| Crystal | Space group | Case | Functional | Remark | Result |
|---|---|---|---|---|---|
| Ge (001) covered by TaPt3 | - | - | ML-r2SCAN with HSE06 band edges | this method failed a lab check | n-type barrier height 0.59 eV |
| Y2Sc6Zn2IrRh | P4/mmm | - | ML-DFT-r2SCAN | - | heat of formation -0.52 eV/atom |
| Cs2 O7 Sc4 | P2_1/c | O(i) center | ML-DFT-HSE06 | further charges may be stable | E(1+/0) - E_VBM 0.75 eV |
| amorphous SiO2/HfO2 with an oxide layer of 50% Ba and 50% Rb | - | - | ML-DFT-r2SCAN | a learned potential made the glass; this method failed a lab check; the HfO2 is largely crystalline | gate threshold voltage shift -1.798 V |
| Al1 Y3 Zn4 | I4/mmm | - | ML-DFT-r2SCAN | - | heat of formation -0.38 eV/atom |
| monoclinic AlNbO4 (110) on a cubic YZn (100) substrate | - | - | ML-r2SCAN+rVV10 | this method failed a lab check | interfacial work of separation 2.31 J/m² |
| bilayer ZrTe5 | - | - | ML-r2SCAN+rVV10 | this method failed a lab check | work of adhesion 0.270 J/m² |
| CrZr2Se4 | C2/m | neutral Cr vacancy, Cr-rich | ML-DFT-r2SCAN | - | formation energy E_f -0.04 eV |
| GeSn | F-43m | - | ML-DFT-r2SCAN | - | high-frequency dielectric constant ε_∞ (r2SCAN) 19.8 |
| Ce1 O5 Ti1 Zn1 | C2/c | - | ML-DFT-r2SCAN | - | hole effective mass m_p* 2.23 m0 |
| amorphous SiO2/HfO2 stack with an oxide layer whose cations are 50% tin and 50% lanthanum | - | - | ML-DFT-r2SCAN | a learned potential made the glass; this method failed a lab check; the HfO2 is largely crystalline | gate threshold voltage shift -0.365 V |
| single-layer GaTe supported on Ta (110) | - | - | ML-r2SCAN+rVV10 | - | unrelaxed W_sep 1.58 J/m² |
| a-Al2O3–largely disordered Re3Ca interface | - | - | ML-DFT-r2SCAN | a learned potential made the glass; this method failed a lab check | effective work function (EWF) 3.43 eV |
| CrC | I4/m | - | ML-DFT-r2SCAN | - | plasma energy ħω_p (r2SCAN) 3.11 eV |
| Ga4 Pd5 Rh15 Ti16 | I4mm | - | ML-DFT-r2SCAN | - | G-modulus 64 GPa |
| Sb3AsO6 | R-3m | Sn on As's site | an ML model of the study of a defect (r2SCAN, against HSE06's band edges) | further charges may be stable | formation energy of the defect with the Fermi level at mid-gap, under growth conditions that favour it 1.41 eV |